Neural-network predictions for materials that may not exist

ML-DFT-r2SCAN run on Cu16GeSi7Se16S8 (Pm), at 300 K finished: frequency below which heat is carried (50%) = 28.2 cm-1
ML-r²SCAN+U run on Ra3Co2Fe(CO3)6 (P-1), at 300 K finished: frequency below which heat is carried (50%) = 42.8 cm-1
ML-DFT-r2SCAN run on rhombohedral NaBa₃RuO₆ (R3̄c, No. 167), temperature: 300 K finished: frequency below which heat is carried (50%) = 49.3 cm-1
ML-DFT-r2SCAN run on rhombohedral Ag₃TaSe₃Te (R3m, No. 160), temperature: 300 K finished: frequency below which heat is carried (50%) = 17.2 cm-1
ML-DFT-r2SCAN run on tetragonal NdInS₃ (I4̄, No. 82), temperature: 300 K finished: frequency below which heat is carried (50%) = 37.3 cm-1
ML-r²SCAN+rVV10 run on tetragonal Ba₂S₃ (I4₁md, No. 109), temperature: 300 K finished: frequency below which heat is carried (50%) = 39.2 cm-1
ML-DFT-r2SCAN run on monoclinic Ba₂Ca₂Cd₃O₇ (C2/m, No. 12), temperature: 300 K finished: frequency below which heat is carried (50%) = 46.4 cm-1
ML-r²SCAN+rVV10 run on Ti2CdGeTe4 (I-42m), at 300 K finished: frequency below which heat is carried (50%) = 34.8 cm-1
ML-DFT-r2SCAN run on rhombohedral Rb₂Mg(SeO₃)₂ (R3̄m, No. 166), temperature: 300 K finished: frequency below which heat is carried (50%) = 59.2 cm-1
ML-DFT-r2SCAN run on orthorhombic Cs₂Zn₂Be₂Si₃O₁₁ (Imma, No. 74), temperature: 300 K finished: frequency below which heat is carried (50%) = 47.5 cm-1
ML-DFT-r2SCAN run on monoclinic Ba₂(SbO₄)Cl (P2₁/m, No. 11), temperature: 300 K finished: frequency below which heat is carried (50%) = 43.5 cm-1
ML-r²SCAN+rVV10 run on monoclinic HfP₂S₈ (C2/m, No. 12), temperature: 300 K finished: frequency below which heat is carried (50%) = 36.4 cm-1